Neural-network predictions for real and hypothetical materials

We ran ML-r²SCAN+rVV10 on KCaCdBr5 (potassium calcium cadmium bromide) [C2/c] and found that its valence-band hole effective mass is 3.7 m₀. When Mg3Ag6Hg3As5P3 [P-1] is calculated with ML-r²SCAN+rVV10, the valence-band hole effective mass is 0.46 m₀. We ran ML-r²SCAN+rVV10 on ScPS4 [P-1] and found that its valence-band hole effective mass is 1.81 m₀. We ran ML-r²SCAN+U+rVV10 on KMgCl4 [P-1] and found that its valence-band hole effective mass is 6.1 m₀. We ran ML-DFT-r2SCAN on CsRb2PaO4 (cesium rubidium protactinium oxide) [Pm] and found that its valence-band hole effective mass is 3.20 m₀. We ran ML-r²SCAN+rVV10 on SnN2Br2 [C2/m] and found that its valence-band hole effective mass is 1.70 m₀. When Rb2Mo(O2)4 [I-4] is calculated with ML-DFT-r2SCAN, the valence-band hole effective mass is 21.8 m₀. We ran ML-DFT-r2SCAN on Ac6TiCuW2O18 [P-31c] and found that its valence-band hole effective mass is 10.2 m₀. We ran ML-r²SCAN+rVV10 on Cs3SmSb2 (cesium samarium antimonide) [P1] and found that its valence-band hole effective mass is 1.47 m₀. We ran ML-r²SCAN+rVV10 on PbY2Si2Se8 [Cc] and found that its valence-band hole effective mass is 2.53 m₀. When C31H16BF13N2 [P1] is calculated with ML-r²SCAN+rVV10, the valence-band hole effective mass is 7.0 m₀. We ran ML-r²SCAN+rVV10 on C20H15N3O2 [P-1] and found that its valence-band hole effective mass is 9.0 m₀. We ran ML-HSE06 with spin-orbit coupling where it matters, averaged at 300 K, over all directions on Sr2Al2Sb4S11 [Pm] and found that its ⟨m_h*⟩ (HSE06) is 1.31 m₀. We ran ML-r²SCAN+rVV10 on TmNb3MoS8 (thulium niobium molybdenum sulfide) [P63/mmc] and found that its valence-band hole effective mass is 0.78 m₀. We ran ML-r²SCAN+U on KLiFe2Si4O14 [Ima2] and found that its valence-band hole effective mass is 7.9 m₀. We ran ML-DFT-r2SCAN on NdAlGe2O7 [P21/c] and found that its valence-band hole effective mass is 4.7 m₀. When CsNi3(PO4)(P2O7) [P21/c] is calculated with ML-r²SCAN+U, the valence-band hole effective mass is 14.2 m₀. We ran ML-r²SCAN+rVV10 on Cs4Mg3Cl10 (cesium magnesium chloride) [Cmce] and found that its valence-band hole effective mass is 7.1 m₀. We ran ML-DFT-r2SCAN on K2Zn5As4 (potassium zinc arsenide) [Cmcm] and found that its valence-band hole effective mass is 0.45 m₀. When KSrMoF6 [Imma] is calculated with ML-r²SCAN+U, the valence-band hole effective mass is 8.7 m₀. When CsYSnBr6 (cesium yttrium tin bromide) [P312] is calculated with ML-r²SCAN+rVV10, the valence-band hole effective mass is 11.0 m₀. We ran ML-DFT-r2SCAN on NaY3Cl10 (sodium yttrium chloride) [Fm-3m] and found that its valence-band hole effective mass is 2.77 m₀. When AsSe2 [C2/m] is calculated with ML-HSE06 + SOC, the valence-band hole effective mass is 0.36 m₀. We ran ML-r²SCAN+U on CuMgV2O6 (copper magnesium vanadium oxide) [P1] and found that its valence-band hole effective mass is 5.3 m₀. We ran ML-HSE06 with spin-orbit coupling where it matters, averaged at 300 K, over all directions on CdGeAs2 [I-42d] (carriers: holes) and found that its ⟨m_h*⟩ (HSE06) is 0.259 m₀. When Bi3AsS6 [R3m] is calculated with ML-HSE06 + SOC, the valence-band hole effective mass is 0.71 m₀. When NiGa2VO6 [C2/c] is calculated with ML-r²SCAN+U, the valence-band hole effective mass is 11.4 m₀. We ran ML-r²SCAN+rVV10 on C14H15FSm2O2S [P-1] and found that its valence-band hole effective mass is 7.0 m₀. When Y2Pd2S7 (yttrium palladium sulfide) [Fd-3m] is calculated with ML-DFT-r2SCAN, the valence-band hole effective mass is 0.91 m₀. We ran ML-DFT-r2SCAN on CaCuSeF [P4/nmm] and found that its valence-band hole effective mass is 1.05 m₀. When RbPbIrCl6 (rubidium lead iridium chloride) [P-31c] is calculated with ML-r²SCAN+rVV10, the valence-band hole effective mass is 10.3 m₀. We ran ML-r²SCAN+rVV10 on Fr2OsCl5F [I4mm] and found that its valence-band hole effective mass is 4.7 m₀.